Predictions of a model fitted to DFT for known or invented materials:

When AgCuPd6 [Fm-3m] is calculated with ML-r²SCAN, the small-sphere absorption in water over the 400–700 nm range is 18.2 μm²/μm³.